Estimated by a model fitted to DFT

## monoclinic HfO2, niobium replacing a hafnium atom paired with interstitial chromium
estimated HSE06 results
binding energy (positive if they attract) (Fermi level at mid-gap): -0.06 eV

## 4H-SiC, Cl_C-N_C pair
estimated HSE06 results
binding energy (positive if they attract) (Cl_C(+2) + N_C(+1) → Cl_C–N_C(+3)): -0.68 eV